Neural-network predictions for known or invented materials (not calculations)

Task: estimate the ML-DFT (r2SCAN) result for KH2F3 (P-62m, No. 189).
Answer: enthalpy of formation -2.18 eV/atom

Task: estimate the ML-DFT (r2SCAN) result for VRh5 (Cmmm, No. 65).
Answer: enthalpy of formation -0.27 eV/atom

Task: estimate the ML-r2SCAN+rVV10 result for Na3NpSn2Se6 (P3m1).
Answer: enthalpy of formation -1.11 eV/atom

Q: What does ML-DFT (r2SCAN) give for NaGa2Hf2N5 (P6_3mc, No. 186)?
A: The enthalpy of formation is -1.17 eV/atom.

Task: estimate the ML-DFT (r2SCAN) result for K6Na2Pa5Bi3O24 (C2/c, No. 15).
Answer: enthalpy of formation -2.52 eV/atom

Task: estimate the ML-DFT (r2SCAN) result for La4AlIn2Cu3Ni7 (P2/m, No. 10).
Answer: enthalpy of formation -0.34 eV/atom

Task: estimate the ML-r2SCAN+rVV10 result for Ba2ZnSbP (Cmc2_1, No. 36).
Answer: enthalpy of formation -1.07 eV/atom

Task: estimate the ML-r2SCAN+rVV10 result for Ag2Bi2WO7 (Cc, No. 9).
Answer: enthalpy of formation -1.42 eV/atom

Q: What does ML-DFT (r2SCAN) give for CsSrNp2O7 (C2, No. 5)?
A: The enthalpy of formation is -3.07 eV/atom.

Q: What does ML-DFT (r2SCAN) give for K2ZnCr2O8·2H2O (P-1)?
A: The enthalpy of formation is -1.71 eV/atom.

Q: What does ML-DFT (r2SCAN) give for Al4SiRu2Rh3 (P-6c2, No. 188)?
A: The enthalpy of formation is -0.83 eV/atom.

Task: estimate the ML-DFT (r2SCAN) result for NaMgRhH6 (F-43m).
Answer: enthalpy of formation -0.39 eV/atom

Task: estimate the ML-r2SCAN+rVV10 result for CrTeSe4 (C2/m, No. 12).
Answer: enthalpy of formation -0.33 eV/atom

Q: What does ML-DFT (r2SCAN) give for RaSrZr2O6 (I-42m, No. 121)?
A: The enthalpy of formation is -3.52 eV/atom.

Q: What does ML-r2SCAN+U give for K3InGa2Ag6F18 (P-1, No. 2)?
A: The enthalpy of formation is -2.26 eV/atom.

Q: What does ML-DFT (r2SCAN) give for CaLuCo2C2 (P-4m2, No. 115)?
A: The enthalpy of formation is -0.21 eV/atom.